Surrogate-model predictions

Within surrogate r²SCAN+rVV10, Si(100) (Fd-3m) with a LuIr2(100) (Fd-3m) overlayer (remark: this method failed a lab check: work of separation) is found to have a work of separation of 4.92 J/m^2.
Within surrogate r²SCAN+rVV10, SiC(110) (F-43m) with a BaBiO3(010) (C2/m) overlayer is found to have a work of separation of 2.66 J/m^2.
Within surrogate r²SCAN+rVV10, TiIr3(100) (Pm-3m) with an Ir3Si(001) (I4/mcm) overlayer is found to have a work of separation of 7.18 J/m^2.
Cmcm NiB(010) on Fm-3m SrTe(100) was studied in surrogate r²SCAN+rVV10 (remark: this method failed a lab check: work of separation), where its work of separation equals 0.96 J/m^2.